crystal & space group & case & theory & remark & ionization potential [eV] \\
\hline
(0 1 1) FeCaF$_{5}$ surface & P2$_{1}$/c, monoclinic & from the bulk band edges & ML-hybrid DFT (HSE06) & - & 9.6 \\
(1 2 1) SnCaO$_{3}$ surface & Imma, orthorhombic & from the bulk band edges & ML-hybrid DFT (HSE06) & - & 7.7 \\
ZnMoO4 & P-1 & (01-1) surface, from the bulk band edges & ML-DFT (r2SCAN) & - & 7.8 \\
(1 0 1) ordered Mg$_{0.25}$Zn$_{0.75}$Se surface & I$\bar{4}$2m, tetragonal & from the bulk band edges & ML-r²SCAN+rVV10 & - & 6.2 \\
(3 1 0) ordered Ba$_{0.5}$Sr$_{1.5}$BiSbO$_{6}$ surface & C2/c, monoclinic & from the bulk band edges & ML-DFT (r2SCAN) & - & 5.1 \\
(1 1 0) Sn$_{4}$CaS$_{5}$ surface & I4/mmm, tetragonal & from the bulk band edges & ML-hybrid DFT (HSE06) & - & 3.9 \\
(1 $\bar{1}$ 0) Sm$_{5}$CsTe$_{8}$ surface & P1, triclinic & from the bulk band edges & ML-r²SCAN+rVV10 & 4f levels left out & 4.8 \\
(0 0 1) Cd$_{3}$Zn$_{4}$BeS$_{8}$ surface & Pm, monoclinic & from the bulk band edges & ML-hybrid DFT (HSE06) & - & 6.5 \\
(0 0 1) RaIr$_{2}$Sb$_{4}$O$_{14}$ surface & P$\bar{1}$, triclinic & from the bulk band edges & ML-hybrid DFT (HSE06) & - & 4.8 \\
(1 0 0) In$_{2}$SrO$_{4}$ surface & Fd$\bar{3}$m, cubic & from the bulk band edges & ML-DFT (r2SCAN) & - & 5.4 \\
(1 1 0) chalcopyrite-type FeCuSe$_{2}$ surface & - & from the bulk band edges & ML-r²SCAN+rVV10 & - & 5.6 \\
(10$\bar{1}$0) Ta$_{4}$Ba$_{5}$O$_{15}$ surface & P6$_{3}$mc, hexagonal & from the bulk band edges & ML-hybrid DFT (HSE06) & - & 6.1 \\